Properties predicted by machine learning for known or invented materials

Sr5Ag [P-3m1]
functional: ML-r²SCAN
spectral reflectance R(λ) at 450 nm: 55.9 %

Ta4Nb3 [P21/m]
functional: ML-r²SCAN
spectral reflectance R(λ) at 450 nm: 48.0 %

PdPtAu14 [Amm2]
functional: ML-r²SCAN
spectral reflectance R(λ) at 450 nm: 51.9 %

Er3Ta36Mn5Al8 [I-4m2]
functional: ML-r²SCAN
spectral reflectance R(λ) at 450 nm: 53.0 %

ZrTaN [P4/nmm]
functional: ML-r²SCAN
spectral reflectance R(λ) at 450 nm: 41.9 %

Pt2CuSn [Fm-3m]
functional: ML-r²SCAN
spectral reflectance R(λ) at 450 nm: 42.5 %

BaCu2In6 [P4/mmm]
functional: ML-r²SCAN
spectral reflectance R(λ) at 450 nm: 76.8 %

La3Ti9Zn6Cu6Ni [P-3m1]
functional: ML-r²SCAN
spectral reflectance R(λ) at 450 nm: 52.3 %

SrZnRh [Pnma]
functional: ML-r²SCAN
spectral reflectance R(λ) at 450 nm: 51.8 %

LaAu4Ag [F-43m]
functional: ML-r²SCAN
spectral reflectance R(λ) at 450 nm: 47.7 %

Sc3InSe4 [R-3m]
functional: ML-r2SCAN+rVV10
spectral reflectance R(λ) at 450 nm: 26.8 %

MgIrPdAl [F-43m]
functional: ML-r²SCAN
spectral reflectance R(λ) at 450 nm: 47.9 %

Y3NiRh2 [P4/mmm]
functional: ML-r²SCAN
spectral reflectance R(λ) at 450 nm: 36.1 %

YSc3Sb4Se4 [Ama2]
functional: ML-r2SCAN+rVV10
spectral reflectance R(λ) at 450 nm: 42.6 %

Hf6O [P-31m]
functional: ML-r²SCAN
spectral reflectance R(λ) at 450 nm: 52.7 %

MgAg2Ga10 [Fmmm]
functional: ML-r²SCAN
spectral reflectance R(λ) at 450 nm: 83.5 %

V2NiAu [P4/mmm]
functional: ML-r²SCAN
spectral reflectance R(λ) at 450 nm: 57.9 %

Au8NiAl2 [C2/m]
functional: ML-r²SCAN
spectral reflectance R(λ) at 450 nm: 59.7 %

ZrRhIrSn [I-4m2]
functional: ML-r²SCAN
spectral reflectance R(λ) at 450 nm: 52.2 %

In3Ge14Pd7Se6 [R3m]
functional: ML-r²SCAN
spectral reflectance R(λ) at 450 nm: 52.1 %

Mg4Al9Cu3Si3Rh3 [I4mm]
functional: ML-r²SCAN
spectral reflectance R(λ) at 450 nm: 57.0 %

Sc6Pr3AsTe2 [C2/m]
functional: ML-r²SCAN
spectral reflectance R(λ) at 450 nm: 40.2 %

Ba2RhAuIn4 [Amm2]
functional: ML-r²SCAN
spectral reflectance R(λ) at 450 nm: 50.0 %

FeSc5Al6 [Cm]
functional: ML-r²SCAN
spectral reflectance R(λ) at 450 nm: 51.7 %

LaInSn2 [P4/mmm]
functional: ML-r²SCAN
spectral reflectance R(λ) at 450 nm: 66.0 %

Ti6AlRu5 [Immm]
functional: ML-r²SCAN
spectral reflectance R(λ) at 450 nm: 57.8 %

CaLaZn4 [C2221]
functional: ML-r²SCAN
spectral reflectance R(λ) at 450 nm: 61.6 %

MgZnRu2 [Pnma]
functional: ML-r²SCAN
spectral reflectance R(λ) at 450 nm: 59.8 %

Nb8As3S4 [C2/m]
functional: ML-r²SCAN
spectral reflectance R(λ) at 450 nm: 49.5 %

Ni2SnTe [P-6m2]
functional: ML-r²SCAN
spectral reflectance R(λ) at 450 nm: 46.4 %

ScZr2Ru3 [P4/mmm]
functional: ML-r²SCAN
spectral reflectance R(λ) at 450 nm: 46.9 %

La3Cu9Zn2 [Immm]
functional: ML-r²SCAN
spectral reflectance R(λ) at 450 nm: 52.4 %